Rough figures, taken from calculations and perturbed at random

monoclinic HfO2 (space group P21/c), Lu on Hf's site next to W on Hf's site
functional: approximate HSE06
transition level below conduction band (-1/-2): 0.48 eV

alpha-Al₂O₃, pair made of a Ca-for-Al substitution and a C-for-Al substitution
functional: approximate HSE06
remark: C_Al–Ca_Al(-6) can rearrange into a lower defect; C_Al–Ca_Al(-6) has rearranged away from the named sites; the host may rearrange around C_Al–Ca_Al(-6); C_Al–Ca_Al(-6) may not be converged; the host may rearrange around C_Al(-3)
binding energy (positive if they attract) (Fermi level at the conduction band's bottom): 0.82 eV

HfSiO4 (space group I41/amd), F on O's site next to La on Hf's site
functional: approximate HSE06
binding energy (positive if they attract) (F_O(+1) + La_Hf(0) → F_O–La_Hf(+1)): 1.04 eV

m-ZrO₂, pair made of a Nb-for-Zr substitution and a La-for-Zr substitution
functional: approximate HSE06
transition level above valence band (-1/-2): 4.74 eV